Estimates for ideal, clean interfaces

[estimated r²SCAN+rVV10] Ir(111) on NiSi(011) (MnP structure) (remark: this method has passed no lab check, and failed one on pairs that react): work of separation W_sep = 4.19 J/m^2
[estimated r²SCAN+rVV10] β′-TaRu(101) on an orthorhombic CaSc2O4(001) substrate (remark: this method failed a lab check: work of separation): work of separation W_sep = 2.29 J/m^2
[estimated r²SCAN+rVV10] bcc Cr(100) on a cubic PbS(100) substrate (remark: this method failed a lab check: work of separation): work of separation W_sep = 2.46 J/m^2
[estimated r²SCAN+rVV10] I-4 Zr3Te(110) on F-43m SiGe(110) (remark: this method failed a lab check: work of separation): work of separation W_sep = 4.04 J/m^2
[estimated r²SCAN+rVV10] monoclinic ZrS3(001) on a rhombohedral B6As(10-11) substrate: work of separation W_sep = 1.13 J/m^2
[estimated r²SCAN+rVV10] orthorhombic Cu3Sn(100) on a monoclinic TaTe2(20-1) substrate: work of separation W_sep = 0.79 J/m^2
[estimated r²SCAN+rVV10] cubic PrB6(111) on a bcc Na(110) substrate: work of separation W_sep = 0.9 J/m^2
[estimated r²SCAN+rVV10] tetragonal Ba2ZnN2(001) on a tetragonal SrS2(001) substrate: work of separation W_sep = 0.69 J/m^2
[estimated r²SCAN+rVV10] hexagonal WSe2(0001) on a rhombohedral InSe(0001) substrate: work of separation W_sep = 0.26 J/m^2
[estimated r²SCAN+rVV10] film of Cr(110) on V-terminated aluminium diboride-type VB2(0001) (remark: this method has passed no lab check, and failed one on pairs that react): work of separation W_sep = 5.06 J/m^2
[estimated r²SCAN+rVV10] tetragonal ZrH2(101) on a chalcopyrite CaGeN2(001) substrate (remark: this method failed a lab check: work of separation): work of separation W_sep = 2.1 J/m^2
[estimated r²SCAN+rVV10] orthorhombic LaRh(010) on a hcp Os(0001) substrate: work of separation W_sep = 3.06 J/m^2
[estimated r²SCAN+rVV10] tetragonal Nb3Si2(100) on a cubic PtAl(100) substrate: work of separation W_sep = 3.32 J/m^2
[estimated r²SCAN+rVV10] scheelite CaWO4(101) on a cubic BAs(110) substrate: work of separation W_sep = 0.4 J/m^2
[estimated r²SCAN+rVV10] cubic ZrB12(111) on a trigonal MgBe2N2(0001) substrate (remark: this method failed a lab check: work of separation): work of separation W_sep = 1.69 J/m^2
[estimated r²SCAN+rVV10] hexagonal SrIn2P2(10-10) on a cubic KZnF3(110) substrate: work of separation W_sep = 0.42 J/m^2
[estimated r²SCAN+rVV10] rhombohedral Ti2O3(0001) on a cubic LaN(100) substrate (remark: this method failed a lab check: work of separation): work of separation W_sep = 2.23 J/m^2
[estimated r²SCAN+rVV10] monoclinic ZnSiO3(110) on a cubic SrTe(100) substrate: work of separation W_sep = 0.93 J/m^2
[estimated r²SCAN+rVV10] tetragonal NbAs(001) on a rhombohedral Ti2O3(0001) substrate: work of separation W_sep = 2.37 J/m^2
[estimated r²SCAN+rVV10] hexagonal ZrNi3(10-10) on a fcc Al(110) substrate: work of separation W_sep = 3.83 J/m^2
[estimated r²SCAN+rVV10] cubic LiZn(100) on a fcc Au(110) substrate: work of separation W_sep = 2.51 J/m^2
[estimated r²SCAN+rVV10] tetragonal HfSiS(001) on a ferroelectric orthorhombic HfO2(110) substrate (remark: this method failed a lab check: work of separation): work of separation W_sep = 0.54 J/m^2
[estimated r²SCAN+rVV10] hexagonal AlN(11-20) on a trigonal Cs2PtC2(10-10) substrate: work of separation W_sep = 0.66 J/m^2
[estimated r²SCAN+rVV10] monoclinic As2Te3(201) on a tetragonal HfO2(001) substrate: work of separation W_sep = 0.28 J/m^2
[estimated r²SCAN+rVV10] hexagonal MoC(10-10) on a CsCl-type HoHg(100) substrate: work of separation W_sep = 3.88 J/m^2
[estimated r²SCAN+rVV10] MAX-phase Ti2AlN(0001) on an orthorhombic Y3Ge5(010) substrate: work of separation W_sep = 3.11 J/m^2
[estimated r²SCAN+rVV10] WC-type ZrTe(10-10) on a monoclinic LaTaO4(100) substrate (remark: this method failed a lab check: work of separation): work of separation W_sep = 0.48 J/m^2
[estimated r²SCAN+rVV10] film of V(110) on MnP-type PdSi(011) (remark: this method has passed no lab check, and failed one on pairs that react): work of separation W_sep = 3.91 J/m^2
[estimated r²SCAN+rVV10] orthorhombic Mo2C(010) on a tetragonal MnIr(112) substrate: work of separation W_sep = 4.26 J/m^2
[estimated r²SCAN+rVV10] fcc Pt(111) on a wurtz-stannite Cu2MgSiS4(010) substrate (remark: this method failed a lab check: work of separation): work of separation W_sep = 1.36 J/m^2
[estimated r²SCAN+rVV10] film of Au(001) on MnP-type PdSi(111) (remark: this method has passed no lab check, and failed one on pairs that react): work of separation W_sep = 2.41 J/m^2
[estimated r²SCAN+rVV10] Cmcm NbB(001) on I-42d AgGaS2(110) (remark: this method failed a lab check: work of separation): work of separation W_sep = 2.11 J/m^2